Estimated by a model fitted to DFT

We ran ML-predicted HSE06 on Sc on Hf's site next to Se on O's site in monoclinic HfO2 and found that its binding energy (positive if they attract) (Sc_Hf(-1) + Se_O(+4) → Sc_Hf–Se_O(+3)) is 1.65 eV.